The numbers that follow are not calculations or measurements: all are machine-learned estimates of what the specified method would give. Some random noise has been added.

The E<sub>bind</sub> (positive if bound) for neutral defects that estimated HSE06 assigns to As on Ga's site next to Ni on Ga's site in β-Ga2O3 (C2/m) is 0.9 eV.
We report the estimated HSE06 attachment energy (one extra neutral interstitial joining a neutral cluster, positive if bound) for an extra N atom between lattice sites trapped by a monovacancy with four B substituted in its first shell in Si as 2.0 eV.
In the case of Ag on Si's site next to P on Si's site in zinc-blende SiGe (F-43m, an ordered alloy), the association energy for neutral pair from neutral constituents (positive = bound) from estimated HSE06 is about 0.8 eV.
System: the S–Ag complex (S$_{i}$–Ag$_{Ga}$) in InGaZnO$_4$ (P2/m, an ordered alloy); functional: estimated HSE06; binding energy (positive if they attract) (between neutral defects): about 2.3 eV.
Density functional theory with estimated r2SCAN puts the segregation energy (minimum dopant energy over interface sites minus its energy within the semiconductor) for Fe3Si (D03) on Si(111) with C substituting for Si at the interface (remark: an idealized interface) at 0.24 eV.
The estimated r2SCAN result for the segregation energy (dopant energy at the best interface site minus that inside the semiconductor) of TiNi on SiGe(110) with one Sc atom in an interstitial position at the interface (remark: an idealized interface) is -3.9 eV.
For the Pd_Cu–Feᵢ complex in Cu₂O (No. 224), the estimated HSE06 binding energy (positive if they attract) (between neutral defects) is about 0.9 eV.
What does estimated r²SCAN+rVV10 give for the work of separation of aluminium diboride-structured MgB2(10-11) covered first with a sheet density of 7.4e14 N atoms per cm² and then with Cu(001) (remark: this method has passed no lab check, and failed one on pairs that react)? 1.62 J/m2.
Density functional theory with estimated HSE06 puts the E$_b$ (neutral defects, energy cost of separating the pair) for the H–Cu complex ($\mathrm{H_{Te}}$–$\mathrm{Cu_{i}}$) in zinc-blende cadmium(II) telluride at 1.13 eV.
Going by estimated HSE06, the total binding energy for a vacancy whose nearest neighbours include three Bi and one Zn in diamond cubic silicon (remark: all defects neutral) should be about 7.37 eV.
According to estimated r2SCAN, the work of separation (relaxed separated slabs minus the joined interface, per unit area, with the impurity on its preferred side) for W(110) deposited over a sheet density of 1.4e15 N atoms per cm² on Co2Si-structured Ni2Si(210) (remark: not checked against measurements) equals about 1.67 J/m2.
Property: neutral-interstitial binding energy; system: a single C3V defect in diamond cubic Si (Fd-3m) after capturing the Ti_i defect; estimated HSE06 value: about 4.5 eV.
The dopant segregation energy (best interface site relative to the semiconductor interior, negative if the interface is preferred) for the Zn_i defect at the interface between Pt3Si and SiGe(001) (remark: an idealized interface), according to estimated r2SCAN, is -2.5 eV.
The estimated r2SCAN number for the interfacial dopant segregation energy of the LaRh2/Ge(110) heterointerface hosting one Pt atom in an interstitial position (remark: an idealized interface) is -2.7 eV.
Our estimated r2SCAN estimate of the bulk-to-interface segregation energy for the PtAl2 (relaxed from COD 9009032)/Ge(001) heterointerface hosting one Mg atom in place of a host Ge atom (remark: an idealized interface) is -2.2 eV.
Property: impurity-modified work of separation; system: the Ca(001)/Hf-ended aluminium diboride-structured HfB2(0001) interface with 4.3e14 Zr atoms per square centimetre (remark: not checked against measurements); estimated r2SCAN value: about 1.8 J/m2.
In estimated HSE06, the E_bind (neutral pair from neutral constituents, positive if bound) associated with a Pd dopant on a Ge site next to a W dopant on a Si site in zincblende SiGe (alloy in an ordered configuration) is 0.5 eV.
